Predictions of a model fitted to DFT for real and hypothetical materials (not simulated directly).

Calculations on dilute-limit Ti incorporation in rhombohedral Sb (R-3m, no. 166) with ML-r2SCAN+rVV10 yield a heat of solution from its element of 0.70 eV.